{"formula": "In(101)/MgF2(101) interface", "xc": "ML-r2SCAN+rVV10 with HSE06 band edges", "Ec − EF at the interface [eV]": 2.68}
{"formula": "orthorhombic MgFeBa4 intermetallic", "sg": "Cmmm", "xc": "ML-r2SCAN", "bulk modulus K [GPa]": 12.0}
{"formula": "Cu4Te5O12Cl4", "sg": "P4/n", "xc": "ML-r2SCAN", "hole mass [m_e]": 12.2}
{"formula": "tetragonal cobalt nickel boride CoNi2B2", "sg": "P4/mbm", "xc": "ML-PBEsol", "shear modulus of elasticity [GPa]": 112}
{"formula": "monoclinic indium gallium phosphide InGa4P5", "sg": "P21", "xc": "ML-G0W0 with spin-orbit coupling", "estimated band-gap energy [eV]": 2.28}
{"formula": "tetragonal Ca10In2Si2SnBi", "sg": "I4/mcm", "case": "(1 0 3) surface plane", "xc": "ML-r2SCAN", "E_vac − EF [eV]": 2.69}
{"formula": "tetragonal aluminum ruthenium tungsten oxide Al7RuW12O48", "sg": "P4bm", "xc": "ML-r2SCAN", "bulk modulus K [GPa]": 62}
{"formula": "orthorhombic V6WFe intermetallic", "sg": "Amm2", "xc": "ML-r2SCAN+rVV10", "bulk modulus K [GPa]": 183}